Rough figures, taken from calculations and perturbed at random

formula, space group, system, theory, remark, result
alpha-Al2O3, R-3c, nearest-neighbor N_O–Zr_Al pair, approximate DFT-HSE06, -, pair binding energy (> 0 is attractive) for N_O^{+} + Zr_Al^{+} -> (N_O-Zr_Al)^{2+} -0.6 eV
wurtzite GaN, P63mc, C on Ga's site next to a vacancy of N, approximate DFT-HSE06, C_Ga–v_N can rearrange into a lower defect, pair binding energy (> 0 is attractive) for EF = Ev + Eg/2 1.28 eV
Si, -, nearest-neighbor C_Si–Cu_i pair, approximate DFT-HSE06, C_Si–Cu_i(0) is lower with its parts further apart, pair binding energy (> 0 is attractive) for neutral defects -0.27 eV
m-ZrO2, -, nearest-neighbor Ta_Zr–H_i pair, approximate DFT-HSE06, -, pair binding energy (> 0 is attractive) for Ta_Zr^{+} + H_i^{+} -> (Ta_Zr-H_i)^{2+} -0.09 eV
polar orthorhombic HfO2, Pca21, nearest-neighbor Si_Hf–Sr_Hf pair, approximate DFT-HSE06, some electrons of Si_Hf–Sr_Hf(-4) may be the host's own, "pair binding energy (> 0 is attractive) for n-type limit, EF = Ec 0.02 eV"
HfZrO4, Pc, "nearest-neighbor La_Zr–V_O pair, an ordered alloy", approximate DFT-HSE06, -, "pair binding energy (> 0 is attractive) for n-type limit, EF = Ec 0.4 eV"
β-Ga2O3, -, nearest-neighbor Be_Ga–Hf_Ga pair, approximate DFT-HSE06, -, pair binding energy (> 0 is attractive) for Be_Ga^{-} + Hf_Ga^{+} -> (Be_Ga-Hf_Ga)^{0} 0.52 eV
4H-SiC, P63mc, vacancy of Si next to interstitial F, approximate DFT-HSE06, v_Si–F_i can rearrange into a lower defect; v_Si can rearrange into a lower defect, pair binding energy (> 0 is attractive) for V_Si^{-} + F_i^{+} -> (V_Si-F_i)^{0} 4.54 eV
cubic CaF2, -, nearest-neighbor V_Ca–V_Ca pair, approximate DFT-HSE06, the host may rearrange around v_Ca–v_Ca(0); the host may rearrange around v_Ca(+1); a lower state of v_Ca(+1) may be missing, pair binding energy (> 0 is attractive) for Fermi level at the host's own trapped hole's level 0.2 eV
h-BN, P63/mmc, C on N's site next to a vacancy of N, approximate DFT-HSE06, C_N–v_N(+2) has rearranged away from the named sites, pair binding energy (> 0 is attractive) for C_N^{+} + V_N^{+} -> (C_N-V_N)^{2+} 0.81 eV
cubic diamond (C), -, nearest-neighbor O_C–Sn_C pair, approximate DFT-HSE06, -, pair binding energy (> 0 is attractive) for neutral defects 3.36 eV
bixbyite In2O3, Ia-3, Si on In's site next to Ti on In's site, approximate DFT-HSE06, -, pair binding energy (> 0 is attractive) for Si_In^{+} + Ti_In^{+} + h⁺ -> (Si_In-Ti_In)^{3+} -0.03 eV